Sr5Ta6Zn3O23 (No. 164)
functional: ML-DD-r2SCANH with spin-orbit coupling
predicted band gap: 5.60 eV

As3Pd17Pt8Se8 (No. 1)
functional: ML-HSE06
predicted band gap: 0.00 eV